crystal & symmetry & system & theory & remark & result \\
\hline
orthorhombic CaTiO$_{3}$ (001) with a monoclinic TiS$_{3}$ (10$\bar{1}$) overlayer & - & - & ML-r2SCAN+rVV10 & this method failed a lab check & work of separation 0.55 J/m² \\
YZr4C4N & I4/mmm & (411) surface & ML-PBEsol & - & surface energy 1.79 J/m2 \\
CsLuMgSe$_{3}$ & Cmcm, No. 63 & - & ML-r2SCANh & - & energy of formation -1.84 eV/atom \\
SrScCuAu & Amm2, No. 38 & - & ML-r2SCAN & - & bulk modulus 55 GPa \\
BiHf$_{7}$Si$_{7}$BO$_{32}$ & Pmm2, No. 25 & one silicon and one hafnium atom with their lattice sites swapped, charge: 0 & ML-r2SCAN & - & energy to exchange two nearby atoms 2.93 eV \\
Zr5Sb3 & Pnma & - & ML-r2SCAN & - & bulk modulus 112 GPa \\
Pm-3m ZrIr3(110) on I-4 Cu2ZnSnSe4(001) & - & - & ML-r2SCAN+rVV10 & this method failed a lab check & work of separation 2.93 J/m² \\
TiN(001) on BeAl2O4(100) (olivine structure) & - & - & ML-r2SCAN+rVV10 with HSE06 band edges & - & electron barrier 4.29 eV \\
ZrMoNC & Cmcm, No. 63 & (021) facet & ML-r2SCAN & - & adsorption energy of O by r2SCAN -1.31 eV \\
ThZrO$_{4}$ & C2/c, No. 15 & - & ML-r2SCAN & - & shear modulus 76 GPa \\
Zr$_{3}$NbO & Pm$\bar{3}$m, No. 221 & (111) facet & ML-r2SCAN & - & work function 4.18 eV \\
MgTi$_{24}$Al$_{7}$Co$_{16}$ & P2/c, No. 13 & - & ML-r2SCAN & - & predicted band gap 0.00 eV \\
GaHfSbO6 & P42nm & - & ML-r2SCAN & without LO-TO splitting & top optical phonon 798 cm-1 \\
Si$_{33}$C$_{32}$H$_{35}$ glass (at.%, mass density 2.086 g cm⁻³) & - & - & ML-r2SCAN & a learned potential made the glass & static dielectric constant 6.93 \\
Ga$_{4}$Ir$_{2}$Pd$_{12}$Au$_{3}$ & R$\bar{3}$m, No. 166 & - & ML-r2SCAN & - & plasma frequency 3.69 eV \\
rhombohedral AgInO$_{2}$ (01$\bar{1}$2) grown on tetragonal Sr$_{3}$SiO$_{5}$ (101) & - & - & ML-r2SCAN+rVV10 with HSE06 band edges & - & valence offset (film less substrate) 0.56 eV \\
WMo$_{4}$ & I4/m, No. 87 & (321) facet & ML-r2SCAN & - & surface energy 3.39 J/m2 \\
Ag$_{2}$CdSiTe$_{2}$S$_{2}$ & Fmm2, No. 42 & - & ML-r2SCAN & without LO-TO splitting & top optical phonon 446 cm-1 \\
CsRb5Cu3SbAsP & Pmn21 & (100) surface & ML-r2SCAN & - & surface energy 0.23 J/m2 \\
BaZr4(AsO4)6 & R-3 & at 300 K & ML-r2SCAN & - & isotopically pure lattice thermal conductivity 0.92 W/(m K) \\
PuNa₂H₇ & #92 & - & ML-r2SCAN & - & hole mass 24.2 m_e \\
K2TlGdI6 & P21/c & - & ML-r2SCAN & - & bulk modulus 11.2 GPa \\
(SiO$_{2}$)$_{0.516}$(MgO)$_{0.432}$(Y$_{2}$O$_{3}$)$_{0.053}$ glass & - & - & an ML model of a learned potential & - & density 2.91 g/cm³ \\
Ni(001) on CdF2(111) (fluorite structure) & - & - & ML-r2SCAN+rVV10 & this method failed a lab check & work of separation 1.08 J/m² \\
interface between Bi$_{3}$Tl and Al$_{2}$O$_{3}$ & - & - & ML-r2SCAN & a learned potential made the glass; this method failed a lab check & effective work function 4.11 eV \\
tetragonal WSi$_{2}$ (001)/orthorhombic BaBr$_{2}$ (100) & - & - & ML-r2SCAN+rVV10 with HSE06 band edges & this method failed a lab check & electron barrier 2.11 eV \\
Sr$_{4}$OSe$_{3}$ & R$\bar{3}$m, No. 166 & - & ML-r2SCAN+rVV10 & - & hole mass 1.02 m_e \\
GaAl$_{2}$Si$_{2}$C$_{2}$N$_{3}$ & Imm2, No. 44 & (100) facet, from the bulk band edges & ML-HSE06 & - & ionization energy 5.96 eV \\
trigonal CaMg$_{2}$Bi$_{2}$ (0001) grown on orthorhombic Ba$_{2}$In$_{2}$O$_{5}$ (100) & - & - & ML-r2SCAN+rVV10 with HSE06 band edges & - & valence offset (film less substrate) 1.73 eV \\
BiAl₀.₇₅Lu₀.₂₅O₃/PbTiO₃ interface, (001) orientation, at the in-plane lattice constant of LSAT & - & - & an ML model of a dielectric-dependent hybrid + spin-orbit coupling & this method failed a lab check & hole barrier from the first layer into the second -0.63 eV \\
RbBe2Br5 & C2 & - & ML-HSE06 & - & predicted band gap 6.07 eV \\
stack of two Pt$_{2}$SbTe$_{2}$ monolayers & - & - & ML-r2SCAN+rVV10 & this method failed a lab check & work of separation 0.559 J/m² \\